Sb$_{3}$AsF$_{14}$ [P6$_{3}$22, no. 182] by ML-DFT-HSE06 → electronic permittivity 2.34
As$_{7}$H$_{15}$Si$_{10}$N [P$\bar{1}$, no. 2] by ML-r²SCAN+rVV10 → electron effective mass 1.07 m_e
La6Ni2Al [Immm] by ML-DFT-r2SCAN → plasma frequency 1.87 eV
K$_{12}$Zn$_{3}$SbAs$_{2}$P$_{3}$ [P$\bar{1}$, no. 2], (010) face by ML-DFT-r2SCAN → surface energy 0.27 J/m2